formula; symmetry; functional; cohesive energy [eV/atom]
La2MgZn2 intermetallic; No. 164; ML-r2SCAN+rVV10; 2.93